ML-r²SCAN predicts that a (0001)-oriented surface of Sc2AsSe in R-3m has a surface energy per unit area of 1.2 J/m^2.

ML-r2SCAN+rVV10 gives a (110)-oriented surface of LaNi2In2 in I4/mmm a surface energy per unit area of 1.2 J/m^2.

ML-r2SCAN+rVV10 gives a (10-10)-oriented surface of Ga2S3 (digallium trisulfide) in P6_3cm a surface energy per unit area of 0.5 J/m^2.

ML-LDA gives the (110) surface of Cu7H9 in Pm-3m a surface energy per unit area of 0.7 J/m^2.

ML-r2SCAN+rVV10 gives a (102)-oriented surface of Cs2GeCl4 in Pnma a surface energy per unit area of 0.2 J/m^2.

ML-r²SCAN gives the (30-1) surface of Ni6Ge5 in C2/m a surface energy per unit area of 1.5 J/m^2.

ML-r²SCAN predicts that a (001)-oriented surface of SrW2O6 in Pnma has a surface energy per unit area of 1.1 J/m^2.

ML-r²SCAN gives the (001) surface of TiTa2Rh3 in Cmmm a surface energy per unit area of 2.4 J/m^2.